{"formula": "C14H12CdNb6O2Br2", "sg": "#14", "xc": "ML-r²SCAN + SOC", "VB spin-splitting coefficient α [eV Å]": 0.000}